Neural-network predictions (not simulated directly).

Formula, Space group, Case, Theory, Remark, Result
a-Al0.41Y0.31Si0.28O1.09N0.36, -, -, ML-HSE06, a learned potential made the glass, estimated band gap Eg including band-tail states 4.34 eV
Bi (0001)/ML Bi2Se3 contact, -, -, ML-r2SCAN+rVV10 with HSE06 band edges, this method failed a lab check, Schottky barrier Φn -0.77 eV
rhombohedral V2InAuO6, R-3, -, ML-HSE06, -, ΔHf -1.85 eV per atom
trigonal YScAl2O6, P-3m1, "(10-10) surface plane, from the bulk band edges", ML-r2SCAN, -, E_vac − E_VBM 5.88 eV